- Pt₃GeSe₅ (space group #6): ML-r²SCAN+rVV10 formation energy per atom -0.43 eV atom⁻¹
- In₄Te₃Se (space group #13), (111) surface plane: ML-r²SCAN+rVV10 E_surf 0.39 J/m^2
- Ca₃Zn₃Cu₄Si₃P₉O₃₈ (space group #9): ML-r²SCAN+U and HSE06 static k value 9.1
- MnIr2Pt8 (space group Cmmm): ML-r²SCAN Drude plasma frequency 4.20 eV
- single-layer SnS₂ contacted by CoSi₂(110): ML-r²SCAN+rVV10 unrelaxed separation energy per unit area 4.08 J/m^2
- amorphous ZrO₂ on top of 4H-SiC: ML-r²SCAN with hybrid band edges (remark: a learned potential made the glass; this method failed a lab check) conduction-band offset ΔE_c (barrier for electrons) 0.28 eV
- Y₄AuTeS₂ (space group #10): ML-r²SCAN compression modulus 78 GPa
- Te₅₁S₂₆Si₂₃ glass: ML-r²SCAN+rVV10 (remark: a learned potential made the glass) Young's modulus (Y) 14.7 GPa
- SrSn(PO₄)₂ (space group #15), point defect Li_Sr: ML-r²SCAN with HSE06 band edges (remark: further charges may be stable) (−/0) thermodynamic transition level above the valence band edge 1.68 eV
- Zn0.5625Mg0.4375S/In0.75Al0.25P on AlAs0.75P0.25(001): ML-HSE06 + spin-orbit coupling (remark: this method failed a lab check) conduction band discontinuity ΔE_c (positive if higher in In₀.₇₅Al₀.₂₅P) -0.18 eV
- Si₀.₇₃W₀.₁₆B₀.₁₁O₀.₆₅N₀.₉₇ glass: ML-r²SCAN+rVV10 (remark: a learned potential made the glass) Young's modulus (Y) 158 GPa
- Se₅₄Te₂₅Fe₂₁ glass: ML-r²SCAN (remark: a learned potential made the glass) static relative permittivity ε_r 18.8
- Zr2CAs (space group P63/mmc), (10-13) surface: an ML model of the study of adsorption in HSE06 (starting from r²SCAN's structures) COOH adsorption energy (HSE06) -2.22 eV
- trigonal SiTe₂(101̄0) deposited on hexagonal MoSe₂(0001): ML-r²SCAN+rVV10 (remark: this method failed a lab check) interfacial work of separation 0.23 J/m^2
- Al4C2SeS (space group I-4), Ag on Se's site: an ML model of the study of a defect (r²SCAN, against HSE06's band edges) (remark: further charges may be stable) ΔE_f of the defect at midgap under optimal growth conditions for its formation 3.36 eV
- FeCuGe₇Bi₇Se₉ (space group #62): ML-r²SCAN formation energy per atom -0.18 eV atom⁻¹
- Dy₂Cr(SO₄)₂(TeO₃)₂ (space group #2), (001) surface plane, from the bulk band edges: ML-r²SCAN (remark: 4f levels left out) IP 4.95 eV
- Ba₃InGaO₆ (space group #160): ML-r²SCAN valence-band hole effective mass 3.8 m₀
- SrMg₂Al (space group #63), (130) surface plane: ML-r²SCAN work function 3.26 eV
- MnCoSb₂ (space group #51), neutral point defect V_Sb, at the Sb-rich extreme: ML-r²SCAN defect formation enthalpy ΔH_f 1.75 eV
- HgCd₃Se₄ (space group #215), point defect Li_Cd: ML-DD-RSH-CAM (remark: further charges may be stable) (−/0) thermodynamic transition level above the valence band edge 0.12 eV
- Sb₄₀Ge₃₆Te₂₄ glass: ML-r²SCAN+rVV10 (remark: a learned potential made the glass) Young's modulus (Y) 35.9 GPa
- amorphous SiO₂ covered by Nb₃Y: ML-r²SCAN (remark: a learned potential made the glass) unrelaxed interfacial separation energy per unit area 2.71 J/m^2
- SrTiO₃/PbHfO₃ interface grown on Ba₀.₅Pb₀.₅TiO₃(001): an ML model of a dielectric-dependent hybrid + spin-orbit coupling (remark: this method failed a lab check) valence band discontinuity ΔE_v (positive if higher in SrTiO₃) -0.50 eV
- amorphous Al₂O₃ covered by CoY: ML-r²SCAN (remark: a learned potential made the glass; this method failed a lab check) gate electrode EWF 3.29 eV
- TeO₂-ZrO₂ glass (49 mol% ZrO₂, balance TeO₂): ML-r²SCAN (remark: a learned potential made the glass) static relative permittivity ε_r 18.6
- Cr₃Pt₁₂In (space group #123): ML-r²SCAN formation energy per atom -0.34 eV atom⁻¹
- LiAs₃ (space group #166): ML-r²SCAN, quasi-harmonic to first order mean linear thermal expansion coefficient at 300 K from r2SCAN 24.8 10⁻⁶/K
- ZnAl₂O₄(001)–Au(001) interface: ML-r²SCAN+rVV10 with HSE06 band edges n-SBH 2.98 eV
- GaVO₄ (space group #12): ML-r²SCAN+U static k value 25.4
- Si₀.₈La₀.₁₅Zr₀.₀₅O₀.₅₂N₀.₉₃ glass: ML-r²SCAN+rVV10 (remark: a learned potential made the glass) density (d) 3.72 g/cm³
- BiCrO₃ (space group #99): ML-GW (G₀W₀@r²SCAN) predicted E_gap 2.17 eV